SrSmMgNbO6 (Pc) by ML-r²SCAN -> mean lattice thermal conductivity with one isotope of each element at 300 K by the Boltzmann equation in r2SCAN 3.5 W/(m K)
amorphous ZrO$_{2}$ with a crystalline RuTi overlayer by ML-r²SCAN (remark: a learned potential made the glass) -> unrelaxed work of separation 3.98 J/m²
a-Te-S-Sn-Mg (28 at.% S, 17 at.% Sn and 8 at.% Mg, balance Te) by ML-r²SCAN+rVV10 (remark: a learned potential made the glass) -> formation energy -0.23 eV/atom
C$_{8}$H$_{18}$N$_{8}$O$_{4}$S$_{2}$ (P2$_{1}$/c) by ML-r²SCAN -> formation energy -0.32 eV per atom
Th3NAl (Cmcm) by ML-r²SCAN -> formation energy -0.79 eV per atom
Ti (titanium) (P6$_{3}$/mmc), Ca as a dilute alloying solute by ML-r²SCAN -> heat of solution from its element 2.17 eV
ZnTe(110) covered by CdZnTe$_{2}$(112) [zincblende (110)] by ML-r²SCAN+rVV10 with HSE06 band edges -> valence offset (film less substrate) -0.02 eV
B6H11Cd2F5N2O3 (P-1) by ML-r²SCAN+rVV10 -> electron effective mass 1.10 electron masses
PuS$_{2}$O$_{9}$ (P$\bar{1}$) by ML-r²SCAN+U -> bulk modulus 23.1 GPa
La$_{4}$Sc$_{6}$Ge$_{10}$Se$_{35}$ (Fd$\bar{3}$m), neutral vacant Se site ($\mathrm{Vac_{Se}}$), Se-rich conditions by ML-r²SCAN -> formation energy 0.91 eV
amorphous Al$_{2}$O$_{3}$ with a crystalline Ag$_{3}$Nb overlayer by ML-r²SCAN (remark: a learned potential made the glass; this method failed a lab check) -> effective work function 4.18 eV
a-Se-As-Te (21 at.% As and 19 at.% Te, balance Se) by ML-HSE06 (remark: a learned potential made the glass) -> estimated gap without tail states 1.79 eV